Estimates, from a fitted model

For each compound: ML-estimated atomic volume [Å³]; ML-estimated heat of formation [eV atom⁻¹]
CsKSnF6, 18.0 -3.0
Al2Ga2Ni, 15.7 -0.32
CeK2O8V2, 16.3 -2.8
H6PtC3SI3O, 18.3 -0.23
CaIrNa2O6, 12.8 -1.6
HoNaTe2, 31 -1.5
BaO7STe, 15.0 -1.9
CoMn (P4/mmm, tetragonal), 11.8 -0.13